Estimates, from a fitted model

For each compound: ML-estimated electronic permittivity; ML-estimated atomic volume [Å³ per atom]; ML-estimated Debye temperature [kelvin]; ML-estimated heat conductivity [W m⁻¹ K⁻¹]; ML-estimated fusion temperature [kelvin]
Dy2O7Pt2 6.0 11.98 403 5.9 2000
Ga0.878In0.122As0.32Sb0.68 14 27.2 275 5.2 1000
K2ZrI6 [Pc] 4.1 41.5 115 0.57 880
BrCl 4.3 30.6 128 1.2 220
Ti1.02Se0.2S1.8 15 19.38 325 3.1 1400
GaP2Tl 11 23.1 304 7.7 1100
Bi3O16Tl6V 5.3 15.19 216 0.9 1100
As2Ba2O8Zn 3.0 15.81 326 1.8 1600
S3TiY 9 19.57 349 1.2 1700
BaLaOP 6.7 25.6 253 1.6 1900
B0.2C0.8N [P6_3mc, no. 186] 3.2 12.20 529 32 820
MgS4Sb2 [Fd-3m, no. 227] 7.3 24.3 225 1.4 950
Tl0.8Rb0.2AlS2 [C2/c, no. 15] 5.1 25.5 184 0.80 1000
DyEuO3 4.1 14.32 384 4.0 2500
CuDy2O4 [Pnma, no. 62] 5.7 12.40 381 5.4 2100
F6FeIn 2.3 13.87 333 4.1 1000